In2ZnTeS3 in P1 / ML-r2SCAN+rVV10 (remark: without LO-TO splitting) / highest zone-center phonon frequency: 317 cm-1
AgInSe2O8 in R-3 / ML-r2SCAN / bulk modulus: 41.5 GPa
ScTaO4 on top of GaN / ML-r2SCAN with hybrid band edges (remark: a learned potential made the glass; this method failed a lab check) / electron barrier: 1.59 eV
TiH2(101)/InSe(0001) (P-6m2) / ML-r2SCAN+rVV10 with HSE06 band edges (remark: this method failed a lab check) / electron barrier: -0.22 eV
tin (Sn) in I41/amd, dilute Zr solute / ML-r2SCAN / heat of solution from its element: 0.24 eV
(311) thiospinel magnesium thiochromite surface / ML-r2SCAN / surface energy: 0.98 J/m2
Cu6Zn5 in C2/c, Cu migration by the interstitial mechanism, path: the easiest / ML-r2SCAN on a learned potential's paths / migration barrier: 0.18 eV
SrZr2Te5 in P21/c / ML-HSE06 / estimated band gap: 0.51 eV
Sr2Zn5B2Se6O4 in Immm, Bi on Se's site, in the growth that favours it most / ML-r2SCAN with HSE06 band edges (remark: further charges may be stable) / formation energy with Fermi level in mid gap: 2.12 eV
CuMgGd in P-62m / ML-r2SCAN / formation energy: -0.17 eV/atom
BeSiP2 in I-42d, silicon-on-phosphorus antisite / ML-DD-RSH-CAM (remark: further charges may be stable) / transition level above valence band (0/-1): 0.81 eV
(0001) PtCoSi4 surface in R-3m / ML-r2SCAN / surface energy: 1.19 J/m2